Estimates, from a fitted model

# ML-estimated volume per atom V₀ [Å^3]; ML-estimated thermal conductivity [W/(m K)]; ML-estimated energy of formation [eV per atom]; ML-estimated linear thermal expansion coefficient [10⁻⁶ K⁻¹]; ML-estimated Debye temperature [K]
Pmn2_1 ZnPH6ClO5: 10.87 1.0 -1.4 22.8 328
Ni2Rb3Te13: 34.1 0.75 -0.38 26.0 141
Ca2BaAs2O8: 13.74 2.4 -2.6 13.8 408
Bi0.03Er0.97H2IO2: 15.04 1.6 -2.0 18.8 242
F10In3Na: 13.52 2.0 -2.8 19.5 313
P6_3/mmc In2K3Cl9: 28.4 0.9 -1.8 31.0 169
Au2BiAl2: 20.5 29 -0.23 14.8 181
P2_1/c FeCo2AsO6: 10.91 4.5 -1.5 8.8 473